Estimated by a model fitted to DFT

According to ML-r2SCAN+rVV10, Pm-3m YbHg(110) on Im-3m Fe(110) has a work of separation of 2.6 J/m².
According to ML-r2SCAN+rVV10, titanium dioxide (100) [P42/mnm] deposited on BaAgP(10-10) has a work of separation of 0.5 J/m².
At the ML-r2SCAN+rVV10 level, Co2MnSi(110) deposited on germanium selenide (100) (remark: this method failed a lab check: work of separation) shows a work of separation of 1.4 J/m².
According to ML-r2SCAN+rVV10, La4Ti3O12(0001) deposited on AlInN2(010) [wurtzite (10-10)] has a work of separation of 1.3 J/m².
At the ML-r2SCAN+rVV10 level, Cu2HgSiTe4(001) deposited on ScPtSb(100) shows a work of separation of 1.2 J/m².
According to ML-r2SCAN+rVV10, Ti3B4(001) deposited on Zr2InN(10-10) has a work of separation of 2.3 J/m².
According to ML-r2SCAN+rVV10, HoRh(100) deposited on LiTa3O8(110) (remark: this method failed a lab check: work of separation) has a work of separation of 1.9 J/m².
According to ML-r2SCAN+rVV10, Ta6S(100) deposited on scandium aluminate (001) (remark: this method failed a lab check: work of separation) has a work of separation of 2.1 J/m².